| Compound | Symmetry | Case | Method | Result |
|---|---|---|---|---|
| Nd2Ta2O7Cl2 | C2/m, No. 12 | T = 300 K | ML-DFT (r2SCAN) | phonon thermal conductivity of the isotopically pure crystal 7 W/m-K |
| La2Fe6Bi2Se3S15 | P1, No. 1 | temperature: 300 | ML-r2SCAN+rVV10 | isotopically pure average lattice thermal conductivity at 300 K (r2SCAN, BTE) 1.0 W/m-K |
| CoMn3O8 | P6_3mc, No. 186 | T = 300 K | ML-r2SCAN+U | phonon thermal conductivity of the isotopically pure crystal 36 W/m-K |
| Ca5AlGeP3 | P-1, No. 2 | temperature: 300 | ML-DFT (r2SCAN) | isotopically pure average lattice thermal conductivity at 300 K (r2SCAN, BTE) 2.3 W/m-K |
| HgCdTe2 | Pmn21 | at 300 K | ML-r2SCAN+rVV10 | phonon thermal conductivity of the isotopically pure crystal 0.7 W/m-K |
| Ti2PtS6 | C2/m | at 300 K | ML-r2SCAN+rVV10 | phonon thermal conductivity of the isotopically pure crystal 14 W/m-K |
| Lu2O2S (lutetium oxysulphide) | P-3m1, No. 164 | T = 300 K | ML-DFT (r2SCAN) | phonon thermal conductivity of the isotopically pure crystal 16 W/m-K |
| BaCaSi | Pnma, No. 62 | T = 300 K | ML-DFT (r2SCAN) | phonon thermal conductivity of the isotopically pure crystal 1.9 W/m-K |
| K2N2SO5 | Pnma | - | ML-DFT (r2SCAN) | isotopically pure average lattice thermal conductivity at 300 K (r2SCAN, BTE) 0.7 W/m-K |
| Ba2HoInTe5 | Cmc2_1, No. 36 | temperature: 300 | ML-r2SCAN+rVV10 | isotopically pure average lattice thermal conductivity at 300 K (r2SCAN, BTE) 1.2 W/m-K |
| Ga2SeO6 | P321, No. 150 | - | ML-DFT (r2SCAN) | isotopically pure average lattice thermal conductivity at 300 K (r2SCAN, BTE) 10 W/m-K |
| Na2GaAlO4 | P-3m1, No. 164 | - | ML-DFT (r2SCAN) | isotopically pure average lattice thermal conductivity at 300 K (r2SCAN, BTE) 16 W/m-K |
| FeMo3S8 | P3m1, No. 156 | temperature: 300 | ML-r2SCAN+rVV10 | isotopically pure average lattice thermal conductivity at 300 K (r2SCAN, BTE) 52 W/m-K |
| Ba2Na2UMo2O12 | Cc, No. 9 | T = 300 K | ML-DFT (r2SCAN) | phonon thermal conductivity of the isotopically pure crystal 0.8 W/m-K |
| HgGa2S4 (mercury gallium sulfide) | I-4, No. 82 | temperature: 300 | ML-DFT (r2SCAN) | isotopically pure average lattice thermal conductivity at 300 K (r2SCAN, BTE) 2.5 W/m-K |
| Li2SrGeTe4 | I-42m, No. 121 | - | ML-DFT (r2SCAN) | isotopically pure average lattice thermal conductivity at 300 K (r2SCAN, BTE) 1.3 W/m-K |
| CsCr5S8 | C2/m, No. 12 | T = 300 K | ML-DFT (r2SCAN) | phonon thermal conductivity of the isotopically pure crystal 7 W/m-K |
| Ba7MgSi7Ag14Se15S14 | C2/c, No. 15 | T = 300 K | ML-r2SCAN+rVV10 | phonon thermal conductivity of the isotopically pure crystal 0.4 W/m-K |
| ZnYAgTe2Se | C2/c | at 300 K | ML-r2SCAN+rVV10 | phonon thermal conductivity of the isotopically pure crystal 1.0 W/m-K |
| CuSiAsS | Pca2_1, No. 29 | temperature: 300 | ML-DFT (r2SCAN) | isotopically pure average lattice thermal conductivity at 300 K (r2SCAN, BTE) 8 W/m-K |
| Bi(SO3)Cl | Pnma, No. 62 | T = 300 K | ML-DFT (r2SCAN) | phonon thermal conductivity of the isotopically pure crystal 0.9 W/m-K |
| Mg2CdZn2S5 | I-4m2 | - | ML-r2SCAN+rVV10 | isotopically pure average lattice thermal conductivity at 300 K (r2SCAN, BTE) 10 W/m-K |
| BiSc2AsO6 | R3, No. 146 | T = 300 K | ML-r2SCAN+U | phonon thermal conductivity of the isotopically pure crystal 4 W/m-K |
| Rb2Na10Ga2Se14S3 | P2_1/m, No. 11 | - | ML-r2SCAN+rVV10 | isotopically pure average lattice thermal conductivity at 300 K (r2SCAN, BTE) 0.5 W/m-K |